Estimates, from a fitted model

For each compound: ML-estimated incompressibility [GPa]; ML-estimated Debye temperature [kelvin]
CuZr2N3 [Cmcm, orthorhombic] is 180 473
CePt3C is 160 220
Sr0.08Ca0.92IrO3 is 180 403
Sn0.9Ti0.1O2 is 210 562
CrSCl is 20 296
NaCu0.95S0.05O2 is 54 373
Co12Sb7Y2 is 130 338
Al0.89Ga0.2B1.8 is 160 763
K24Ga136 is 45 264
SrFeGaO4 is 90 392
Ho0.3Nd0.7AlO3 is 200 586
Mn2Ca2SrTl2O8 is 100 350
MnAlGe2 is 100 393
Mg(GaH4)2 is 12 273
Na6In5AgTe11 is 22 157
Ni2W3N is 370 415
SnP5H11C3 is 9 228
LaGe0.42Ga0.58O3 is 160 456
MgHO2 is 63 641
Pr0.17Eu0.83Pd3B0.32 is 130 229
Cd2GeSe4 [I-42m, tetragonal] is 38 193
ZrBiO is 69 219
VZn1.6Cd0.4GaN4 is 160 512
MnRu2O6 is 240 555